- non-crystalline Al₀.₅₉Hf₀.₂₄La₀.₁₇O₁.₆₂: ML-r2SCAN with HSE06's shift (remark: a learned potential made the glass; this method failed a lab check) predicted Tauc gap 6.0 eV
- non-crystalline Te₀.₆₈Ta₀.₂₂Si₀.₁: ML-r2SCAN with HSE06's shift (remark: a learned potential made the glass; this method failed a lab check) predicted Tauc gap 1.2 eV
- non-crystalline Sn₀.₈₄Sr₀.₁La₀.₀₆O₁.₈₇: ML-r2SCAN with HSE06's shift (remark: a learned potential made the glass; this method failed a lab check) predicted Tauc gap 2.6 eV
- non-crystalline hafnium tungsten sodium oxynitride (Hf₀.₅₃W₀.₃₂Na₀.₁₅O₀.₅₇₁N₁.₀₁₆): ML-r2SCAN with HSE06's shift (remark: a learned potential made the glass; this method failed a lab check) predicted Tauc gap 2.9 eV